Learned estimates of DFT results for possibly hypothetical materials (not first-principles results)

compound  space group  method  589 nm refractive index
Na6Co6Pd3Pb2S14  P4/n  ML-r2SCAN shifted to the HSE06 gap  3.63
TlBiHfTiO6  R-3  ML-r2SCAN shifted to the HSE06 gap  2.38
CsNaHgS2  P2/c  ML-r2SCAN+rVV10 shifted to the HSE06 gap  2.09
K6SnPb2I6Br4Cl2  I4/mmm  ML-r2SCAN+rVV10 shifted to the HSE06 gap  2.20
CsKCeBr6  P-31c  ML-r2SCAN+rVV10 shifted to the HSE06 gap  1.83
LaBiO2F2  P4mm  ML-r2SCAN shifted to the HSE06 gap + SOC  2.13
Cd2AsPCl2O4  Pnma  ML-r2SCAN+rVV10 shifted to the HSE06 gap  1.92
CsSbI4  C2/m  ML-r2SCAN shifted to the HSE06 gap + SOC  3.02
CsRbB8O12F2  P321  ML-r2SCAN shifted to the HSE06 gap  1.52
Tl2SeO3  C2/m  ML-r2SCAN+rVV10 shifted to the HSE06 gap  2.29
Fr2RuCl6  Fm-3m  ML-r2SCAN+rVV10 shifted to the HSE06 gap  1.99
NaHf2Ag4F13  Pc  ML-r2SCAN shifted to the HSE06 gap  1.60
Bi2Cr3O12  Fddd  ML-r2SCAN shifted to the HSE06 gap  2.51
KBe4Nb3O12  Cc  ML-r2SCAN shifted to the HSE06 gap  2.06
LiNaGaF5  C2/c  ML-r2SCAN shifted to the HSE06 gap  1.38
CuFe2InSe4  I-42m  ML-r2SCAN+rVV10 shifted to the HSE06 gap  3.15
Mg6SbP2Cl3  Pnma  ML-r2SCAN+rVV10 shifted to the HSE06 gap  2.55
Rb6La5Ce3Se2S13  Pc  ML-r2SCAN+rVV10 shifted to the HSE06 gap  2.10
C8H8Cl2S2O3  Cc  ML-r2SCAN+rVV10 shifted to the HSE06 gap  1.84
Ba4Sr2Zr6Ti3O24  P1  ML-r2SCAN shifted to the HSE06 gap  2.16
C16H12O5Se  P-1  ML-r2SCAN+rVV10 shifted to the HSE06 gap  1.94
BaCa2SrCl8  P2/m  ML-r2SCAN shifted to the HSE06 gap + SOC  1.69
BaMgO2  Cmcm  ML-r2SCAN shifted to the HSE06 gap  1.86
Ba2BiIrP6  Pm  ML-r2SCAN shifted to the HSE06 gap  4.16